Estimated by a model fitted to DFT

compound  functional  remark  work of separation [J/m²]
cubic BaMoO3 (111)/hexagonal Ti (0001) interface  ML-estimated r2SCAN+rVV10  -  3
orthorhombic TiSi (001)/cubic RuAl (111) interface  ML-estimated r2SCAN+rVV10  -  5.1
cubic LaS (100)/trigonal Mg3Sb2 (10-11) interface  ML-estimated r2SCAN+rVV10  this method failed a lab check: work of separation  0.9
hexagonal CdS (10-10)/rhombohedral AgScO2 (01-12) interface  ML-estimated r2SCAN+rVV10  -  0.9
monoclinic CuAl (001)/cubic HoTe (100) interface  ML-estimated r2SCAN+rVV10  -  1.7
orthorhombic TiSi (001)/monoclinic NbSb2 (10-1) interface  ML-estimated r2SCAN+rVV10  -  1.6
Pnma NiGe(101) on Ibam Ti6Ge5(010)  ML-estimated r2SCAN+rVV10  -  3.1
orthorhombic IrGe (101)/rhombohedral RbTmO2 (10-11) interface  ML-estimated r2SCAN+rVV10  this method failed a lab check: work of separation  0.8
P21/m PbTi3O7(001) on Pmn21 Cu2MgSiSe4(010)  ML-estimated r2SCAN+rVV10  -  0.7
rhombohedral BaTiO3 (11-20)/tetragonal SrAu2O4 (110) interface  ML-estimated r2SCAN+rVV10  -  1.5
Pm-3m Ti3AlC(100) on Cmcm YGe(001)  ML-estimated r2SCAN+rVV10  -  2.5
Pm-3m SrHg(100) on P4/mbm Nb3Si2(100)  ML-estimated r2SCAN+rVV10  -  2.1
P-1 Bi4O7(010) on Cmc21 Rb2Se3(110)  ML-estimated r2SCAN+rVV10  -  0.7
P4/mbm KAlF4(001) on C2/c BiVO4(010)  ML-estimated r2SCAN+rVV10  -  0.3
tetragonal MnGa (001)/orthorhombic Cr3C2 (001) interface  ML-estimated r2SCAN+rVV10  -  5
Fd-3m SrPd2(111) on R-3m MgB9N(0001)  ML-estimated r2SCAN+rVV10  this method failed a lab check: work of separation  2.4